Formula, Space group, Case, Theory, Result
CdZnS2, "Cm, No. 8", at 300 K, ML-r2SCAN+rVV10, phonon thermal conductivity of the isotopically pure crystal 9.3 W/(m K)
AgCdGaS3, "Cm, No. 8", -, ML-r2SCAN+rVV10, "κL (avg., isotopically pure, 300 K, r2SCAN-BTE) 1.39 W/(m K)"
Rb3Mg2AuS4, "Cmc21, No. 36", -, ML-r2SCAN meta-GGA, "κL (avg., isotopically pure, 300 K, r2SCAN-BTE) 0.70 W/(m K)"
C6H9Cl3O3, "P21, No. 4", temperature: 300, ML-r2SCAN meta-GGA, "κL (avg., isotopically pure, 300 K, r2SCAN-BTE) 1.31 W/(m K)"
RaMnP2O7, P-1, at 300 K, ML-r2SCAN+U, phonon thermal conductivity of the isotopically pure crystal 1.27 W/(m K)
LaY(BO3)2, "Pmn21, No. 31", at 300 K, ML-r2SCAN meta-GGA, phonon thermal conductivity of the isotopically pure crystal 2.32 W/(m K)
B4AsP3, "Pmn21, No. 31", -, ML-r2SCAN+rVV10, "κL (avg., isotopically pure, 300 K, r2SCAN-BTE) 255 W/(m K)"
RaSr2Mn2Si4O14, "C2, No. 5", at 300 K, ML-r2SCAN+U, phonon thermal conductivity of the isotopically pure crystal 3.11 W/(m K)